This document contains no calculations or measurements, only machine-learned estimates of what each named method would give. Some random noise has been added.

Estimated HSE06 neutral-state binding energy for a pair of adjacent defects in diamond comprising Hf at a site normally held by C and an interstitial Pd atom: 2.10 eV.
Note that the estimated HSE06 defect-defect binding energy for the first-neighbour pair formed by Co occupying one La site and a vacancy left by a missing Al atom in rhombohedral LaAlO3 (remark: all defects neutral) is 0.8 eV.
Estimated HSE06 puts the pair stabilization energy (energy saved by combining two neutral defects into a neutral complex) for the 1NN complex of Ag at an interstitial site with the Bi-on-O substitution in α-quartz SiO2 at 3.9 eV.
Next is one W atom in an interstitial position taken up by the C monovacancy in 4H-SiC, where estimated HSE06 puts the complex binding energy (sum of the two neutral formation energies minus that of the neutral pair) at 4.5 eV.
Method: estimated HSE06; property: neutral-state binding energy; structure: O at a site normally held by N and an interstitial S atom side by side in β-Si3N4; value: 3.1 eV.
Entry for Au on the Ga sublattice adjacent to Re at a site normally held by Ga in β-Ga2O3: estimated HSE06 binding energy (neutral pair relative to its separate neutral parts, positive if bound) = about 1.1 eV.
Estimated HSE06 | Si2N2O (Cmc21) containing interstitial Cr and the Mn_N substitutional defect as nearest neighbours | defect-pair binding energy (all species neutral, positive for attraction) | about 5.0 eV
